Neural-network predictions (not simulated directly)

formula; symmetry; system; functional; remark; result
Li3Tl3SBr2Cl2; P4/mnc; -; ML-r2SCAN and r2SCAN+rVV10; -; ε_inf 4.67
V3Co3Ni2O16; Cm, No. 8; -; ML-HSE; -; estimated Eg 1.82 eV
AlIrZrNi; F-43m, No. 216; (100) facet; ML-r²SCAN; -; surface formation energy 2.38 J m⁻²
melt-quenched amorphous Ge–C (89 at.% Ge and 11 at.% C, 2.475 g/cc); -; -; ML-r2SCAN+rVV10; a learned potential made the glass; formation energy per atom (E_form) 0.38 eV per atom
Y3O4; P21/c; (10-1) surface, from the bulk band edges; ML-r2SCAN+rVV10; -; VBM depth below vacuum 2.94 eV
TaC (100)/1L-PtTe2 junction; -; -; ML-r2SCAN+rVV10 with HSE06 band edges; this method failed a lab check; electron injection barrier 0.53 eV
I4/mcm Ta2Ni (211) deposited on P4/mmm K2PdCl4 (001); -; -; ML-r2SCAN+rVV10 with HSE06 band edges; this method failed a lab check; electron injection barrier 0.40 eV
InHg2LiSe2S2; Pmc21, No. 26; -; ML-r2SCAN+rVV10; -; shear modulus G 13.8 GPa
Y3Au2/CdS (0001); -; -; ML-r2SCAN with HSE06 band edges; this method failed a lab check; electron injection barrier -0.33 eV
Nb (110) deposited on LiTaO3 (10−10); -; -; ML-r2SCAN+rVV10 with HSE06 band edges; -; electron injection barrier 0.84 eV
NiCa2BaSi2O8; P6222, No. 180; -; ML-r²SCAN; -; bulk modulus 116 GPa
La2W3O12 (lanthanum(III) tungstate); Pbcn, No. 60; -; ML-r2SCAN0; without LO-TO splitting; highest Γ-point phonon frequency 1041 cm-1
a-HfO2–VIr interface, with 7 O/nm² at the interface; -; -; ML-r²SCAN; "a learned potential made the glass; this method failed a lab check"; metal gate effective work function 4.86 eV
CuC2Mo2O6F6; P-1; -; ML-r2SCAN+rVV10 and HSE06; -; ε_inf 2.88
Y4RbC2Cl13; C2/m, No. 12; -; ML-HSE; -; estimated Eg 3.77 eV
Pb3TlSe4; Cmmm, No. 65; (310) facet; ML-r2SCAN+rVV10; -; surface formation energy 0.37 J m⁻²
Tm2AgAs2; P63/mmc; -; ML-HSE; 4f levels left out; estimated Eg 0.00 eV
Au2PtMg3La3; Amm2, No. 38; -; ML-r²SCAN; -; ΔEf -0.80 eV per atom
Cd(SnH4Br2S)2(SSnBr)2·2H2O; P-1; -; ML-r2SCAN+rVV10; -; hole effective mass 1.69 m0
InZnZrMg; Pmmm, No. 47; (010) facet; ML-r²SCAN; -; surface formation energy 1.35 J m⁻²
HgSe/GaP0.8125Sb0.1875 on GaAs(001); -; -; ML-HSE06 with spin–orbit coupling; this method failed a lab check; electron barrier from the first layer into the second layer 1.33 eV
bilayer O3GeTe6; -; -; ML-r2SCAN+rVV10; this method failed a lab check; work of separation W_sep 0.333 J m⁻²
amorphous Ni37Si63 at 2.660 g/cm³; -; -; ML-r2SCAN+rVV10; a learned potential made the glass; E-modulus 160 GPa
IrO2/CdSe (000-1); -; -; ML-r²SCAN; -; energy per unit interface area 0.02 J m⁻²
monolayer Bi2Te3 on PdTe2; -; -; ML-r2SCAN+rVV10; -; work per unit area to rigidly separate the interface 0.30 J m⁻²
Cs2PtC2H; Imm2, No. 44; -; ML-GGA-PBEsol; -; electrical resistivity at 300 K 30.0 μΩ·cm
amorphous SiO2/HfO2 with a mixed-oxide dipole layer (75% P, 25% Th); -; -; ML-r²SCAN; "a learned potential made the glass; this method failed a lab check; the HfO2 is largely crystalline"; threshold voltage shift ΔVth -0.512 V
LiCu2Te2; P-3m1; -; ML-r²SCAN; -; shear modulus G 12.8 GPa
Fm-3m Rb2PtCl6 (111)/Pm-3m RbCaF3 (110) stack; -; -; ML-r2SCAN+rVV10 with HSE06 band edges; -; hole barrier from the film into the substrate 1.83 eV
P3221 SiO2 (01-11)/P63/m Si3N4 (11-20) stack, lattice match 3; -; -; ML-r2SCAN+rVV10 with HSE06 band edges; -; hole barrier from the film into the substrate -1.76 eV
AlGaTbNdS6; P-1, No. 2; -; ML-r²SCAN; -; ε_inf 6.18
Mn2ZnTeO6; Cc, No. 9; -; ML-r2SCAN+U; -; ΔEf -1.68 eV per atom